Estimates for ideal, clean interfaces

{"formula": "TmMg(110)/BaCu2Se2(001) interface", "xc": "ML-estimated r2SCAN+rVV10", "remark": "this method failed a lab check: work of separation", "work of separation [J m⁻²]": 2.53}
{"formula": "KSmS2(10-11)/As2Te3(001) interface", "xc": "ML-estimated r2SCAN+rVV10", "work of separation [J m⁻²]": 0.35}